Surrogate-model predictions

estimated HSE06 run on 2H-WS2 [P63/mmc, no. 194], As replacing S next to interstitial Cr finished: Eb (Fermi energy at the valence band edge, positive = bound) = 1 eV
ML-predicted r2SCAN run on zinc-blende ZnSe, diffusion of the I_{Se}-V_{Se} complex, q = +1 finished: migration barrier = 2.25 eV
estimated r2SCAN run on polar orthorhombic HfO2, Ru_{i} diffusion, q = +1 finished: migration barrier = 2.46 eV
surrogate HSE06 run on diamond cubic Si [Fd-3m, no. 227], interstitial Fe next to interstitial Na finished: Eb (Fe_{i}^{+} + Na_{i}^{+} ⇌ (Fe_{i}-Na_{i})^{2+}, positive = bound) = -0.25 eV
surrogate HSE06 run on MgO [Fm-3m, no. 225], Fe replacing Mg next to Sr replacing Mg finished: Eb (Fe_{Mg}^{+} + Sr_{Mg}^{0} ⇌ (Fe_{Mg}-Sr_{Mg})^{+}, positive = bound) = 0.1 eV
surrogate HSE06 run on zinc-blende GaAs, In replacing Ga next to Sn replacing Ga finished: Eb (In_{Ga}^{0} + Sn_{Ga}^{+} ⇌ (In_{Ga}-Sn_{Ga})^{+}, positive = bound) = -0.02 eV
ML-HSE06 run on zinc-blende SiGe, Cu replacing Ge next to Sn replacing Si, ordered alloy (remark: shallow levels aren't counted) finished: charge-state transition level (-/2-) referenced to the VBM = 0.77 eV
surrogate HSE06 run on diamond-cubic Ge [Fd-3m], C on Ge's site next to Sb on Ge's site finished: Eb (C_{Ge}^{0} + Sb_{Ge}^{+} + e⁻ ⇌ (C_{Ge}-Sb_{Ge})^{0}, positive = bound) = 0.06 eV
estimated r2SCAN run on zinc-blende GaSb, Sn_{i} diffusion, q = 0 finished: migration barrier = 0.77 eV
ML-r2SCAN run on tetragonal ZrO2, diffusion of the N_{O}-V_{O} complex, q = -1 finished: migration barrier = 2.38 eV
ML-HSE06 run on wurtzite AlN [P63mc, no. 186], P replacing Al next to Sc replacing Al (remark: shallow levels aren't counted) finished: charge-state transition level (2+/0) referenced to the VBM = 3.76 eV
ML-predicted HSE06 run on Cu2O [Pn-3m], Sb on Cu's site next to a vacancy of O finished: Eb (neutral pair from neutral constituents, positive = bound) = 0.75 eV
ML-HSE06 run on zinc-blende InP [F-43m, no. 216], C replacing P next to La replacing In finished: Eb (neutral pair from neutral constituents, positive = bound) = 0.28 eV
surrogate HSE06 run on α-quartz SiO2, Li replacing Si next to interstitial K (remark: shallow levels aren't counted) finished: charge-state transition level (-/2-) referenced to the VBM = 3.94 eV
estimated HSE06 run on InGaZnO4 [P2/m, no. 10], B replacing Ga next to a Zn monovacancy, ordered alloy finished: Eb (B_{Ga}^{0} + V_{Zn}^{-} ⇌ (B_{Ga}-V_{Zn})^{-}, positive = bound) = 0.46 eV
surrogate HSE06 run on bixbyite Y2O3, diffusion of the I_{O}-V_{O} complex, q = -1 finished: migration barrier = 3.3 eV